Rough figures, taken from calculations and perturbed at random

{"formula": "α-Al2O3", "case": "Ca on Al's site next to La on Al's site", "xc": "approximate HSE06", "defect-pair binding energy for Ca_Al(0) + La_Al(0) → Ca_Al–La_Al(0) [eV]": -0.06}
{"formula": "β-SiC", "case": "vacancy of Si next to interstitial H", "xc": "approximate HSE06", "remark": "v_Si–H_i can rearrange into a lower defect; v_Si can rearrange into a lower defect", "binding energy (positive if they attract) (between neutral defects) [eV]": 4.82}
{"formula": "WSe2", "case": "interstitial Fe atoms, q = +1, bulk 2H, unpaired electrons: 3", "xc": "approximate HSE06", "long-range migration barrier (within the (0 0 1) plane) [eV]": 0.41}
{"formula": "β-Ga2O3", "case": "C at a site normally held by O immediately neighbouring the Ti-on-Ga substitution", "xc": "approximate HSE06", "+1/-1 charge-state transition energy above the VBM [eV]": 3.55}
{"formula": "α-quartz SiO2", "case": "C on the O site paired with C on the O site", "xc": "approximate HSE06", "transition level for 0/-1 relative to the VBM [eV]": 6.09}
{"formula": "zinc-blende InP", "sg": "F-43m", "case": "Cd atom occupying an In site next to a vacant In site", "xc": "approximate HSE06", "remark": "Cd_In–v_In(0) can rearrange into a lower defect; the host may rearrange around Cd_In–v_In(0); Cd_In–v_In can rearrange into a lower defect; v_In(0) can rearrange into a lower defect; the host may rearrange around v_In(0); v_In can rearrange into a lower defect", "binding energy when E_F lies at the valence band's top [eV]": 2.01}
{"formula": "α-BeO", "case": "complex of a vacant O site and a vacancy on the Be sublattice at nearest-neighbour separation", "xc": "approximate HSE06", "remark": "v_Be–v_O(-4) is lower with its parts further apart; v_Be–v_O(-4) may not be converged", "-2/-4 level relative to the VBM [eV]": 9.5}
{"formula": "wurtzite GaN", "sg": "P63mc", "case": "complex of the Sc-on-Ga substitution and interstitial F at nearest-neighbour separation", "xc": "approximate HSE06", "remark": "Sc_Ga–F_i(+1) can rearrange into a lower defect; Sc_Ga–F_i can rearrange into a lower defect; the host may rearrange around Sc_Ga–F_i(+1); F_i can rearrange into a lower defect", "fixed-charge binding energy (q = +1) [eV]": 1.01}
{"formula": "ferroelectric orthorhombic HfO2", "case": "Si atom occupying a Hf site beside a Si atom occupying a Hf site", "xc": "approximate HSE06", "remark": "the host may rearrange around Si_Hf–Si_Hf(+2)", "reaction energy gain for Si_Hf(+1) + Si_Hf(+1) → Si_Hf–Si_Hf(+2) [eV]": 0.59}
{"formula": "MgO", "sg": "Fm-3m", "case": "nearest-neighbour configuration of Sc on the Mg sublattice and B occupying one Mg site", "xc": "approximate HSE06", "binding energy (attraction positive) for B_Mg(+1) + Sc_Mg(+1) → B_Mg–Sc_Mg(+2) [eV]": -0.02}
{"formula": "C", "case": "Mg interstitial [+2], diamond-cubic", "xc": "approximate HSE06", "hopping barrier for long-range diffusion (in all three dimensions) [eV]": 2.3}
{"formula": "silicon", "case": "In occupying one Si site with a vacancy left by a missing Si atom as its nearest neighbour", "xc": "approximate HSE06", "transition level above valence band (0/-1) [eV]": 0.79}
{"formula": "h-BN", "sg": "P63/mmc", "case": "complex of a Be_B substitution and beryllium substituting for boron", "xc": "approximate HSE06", "binding energy for E_F pinned at mid-gap [eV]": -1.14}
{"formula": "Y3Al5O12", "sg": "Ia-3d", "case": "C on interstitial sites [+4], garnet", "xc": "approximate r2SCAN", "migration energy (in all three dimensions) [eV]": 1.94}
{"formula": "Hf0.5Zr0.5O2 in hafnia's polar orthorhombic form, with Hf and Zr in alternate (001) planes", "case": "1NN complex of a single Sc atom replacing Hf with the N-on-O substitution", "xc": "approximate HSE06", "pair binding energy at total charge +3 [eV]": 1.7}
{"formula": "SiGe, ordered as zinc blende (the real alloy is random)", "case": "V_Si defect immediately neighbouring an empty Ge lattice site", "xc": "approximate HSE06", "remark": "v_Ge–v_Si(0) can rearrange into a lower defect; v_Ge–v_Si can rearrange into a lower defect", "charge transition level (+1/0) below the conduction band minimum [eV]": 0.79}